ML estimates for materials that may not exist.

CoI$_2$ bilayer
functional: ML-r2SCAN+rVV10
remark: this method failed a lab check
work of separation W$_{sep}$: 0.217 J m-2

In$_2$Te$_5$ homobilayer (parent space group 15)
functional: ML-r2SCAN+rVV10
remark: this method failed a lab check
work of separation W$_{sep}$: 0.283 J m-2

bilayer Mn2Te
functional: ML-r2SCAN+rVV10
remark: this method failed a lab check
work of separation W$_{sep}$: 0.397 J m-2

BiCu$_2$Se$_4$ bilayer
functional: ML-r2SCAN+rVV10
remark: this method failed a lab check
work of separation W$_{sep}$: 0.429 J m-2

CdSn$_2$O$_2$Cl$_2$ bilayer
functional: ML-r2SCAN+rVV10
remark: this method failed a lab check
work of separation W$_{sep}$: 0.337 J m-2

Ta$_2$Se$_3$ bilayer
functional: ML-r2SCAN+rVV10
remark: this method failed a lab check
work of separation W$_{sep}$: 0.356 J m-2

bilayer VRuTe4
functional: ML-r2SCAN+rVV10
remark: this method failed a lab check
work of separation W$_{sep}$: 0.383 J m-2

Ta$_2$PdSe$_7$ bilayer
functional: ML-r2SCAN+rVV10
remark: this method failed a lab check
work of separation W$_{sep}$: 0.339 J m-2

bilayer CoCl2
functional: ML-r2SCAN+rVV10
remark: this method failed a lab check
work of separation W$_{sep}$: 0.207 J m-2

InS$_2$Cl bilayer
functional: ML-r2SCAN+rVV10
remark: this method failed a lab check
work of separation W$_{sep}$: 0.288 J m-2

TaNi$_2$Se$_2$ bilayer
functional: ML-r2SCAN+rVV10
remark: this method failed a lab check
work of separation W$_{sep}$: 0.369 J m-2

CrTe$_2$ bilayer
functional: ML-r2SCAN+rVV10
remark: this method failed a lab check
work of separation W$_{sep}$: 0.509 J m-2

MgB$_2$N$_2$H$_{10}$ bilayer
functional: ML-r2SCAN+rVV10
remark: this method failed a lab check
work of separation W$_{sep}$: 0.261 J m-2

bilayer CaPS3
functional: ML-r2SCAN+rVV10
remark: this method failed a lab check
work of separation W$_{sep}$: 0.203 J m-2

TiOBr bilayer
functional: ML-r2SCAN+rVV10
remark: this method failed a lab check
work of separation W$_{sep}$: 0.232 J m-2

V$_2$AgS$_4$ bilayer
functional: ML-r2SCAN+rVV10
remark: this method failed a lab check
work of separation W$_{sep}$: 0.438 J m-2

AuLiCl$_4$ bilayer
functional: ML-r2SCAN+rVV10
remark: this method failed a lab check
work of separation W$_{sep}$: 0.213 J m-2

AuAgCl$_4$ bilayer
functional: ML-r2SCAN+rVV10
remark: this method failed a lab check
work of separation W$_{sep}$: 0.233 J m-2

PtCu$_2$Se$_4$ bilayer
functional: ML-r2SCAN+rVV10
remark: this method failed a lab check
work of separation W$_{sep}$: 0.436 J m-2

Ta$_2$SiTe$_4$ bilayer
functional: ML-r2SCAN+rVV10
remark: this method failed a lab check
work of separation W$_{sep}$: 0.338 J m-2

CuTa$_2$S$_4$ bilayer
functional: ML-r2SCAN+rVV10
remark: this method failed a lab check
work of separation W$_{sep}$: 0.403 J m-2

SbS$_2$O$_5$(OH) bilayer
functional: ML-r2SCAN+rVV10
remark: this method failed a lab check
work of separation W$_{sep}$: 0.300 J m-2

ZrTeSe bilayer
functional: ML-r2SCAN+rVV10
remark: this method failed a lab check
work of separation W$_{sep}$: 0.295 J m-2

WCu$_2$Se$_4$ bilayer
functional: ML-r2SCAN+rVV10
remark: this method failed a lab check
work of separation W$_{sep}$: 0.311 J m-2